These notes report only estimates from a machine-learned model of what the named methods would give, not calculations or measurements. Some random noise has been added.

Within the surrogate HSE06 approximation, the sequential binding energy (energy with which the preformed neutral cluster holds one further neutral interstitial) for a vacancy whose nearest neighbours include four N in Si-I with the W interstitial attached takes the value -0.30 eV.
The predicted work of separation (relaxed separated slabs minus the joined interface, per unit area, with the impurity on its preferred side) for TiN(001) bonded to PtSi(011) with O at an areal density of 4.3 nm^-2 in between (remark: not checked against measurements), using surrogate r²SCAN, is about 1.29 J/m².
For the segregation energy for a single Ni interstitial at the interface of ErSi on Ge(100) (remark: an idealized interface), the surrogate r²SCAN value is -1.4 eV.
In the case of Cu on Si's site next to Pd on Si's site in diamond cubic Si (Fd-3m), the binding energy of the complex (neutral pair from neutral constituents, positive = bound) from surrogate HSE06 is about 0.8 eV.
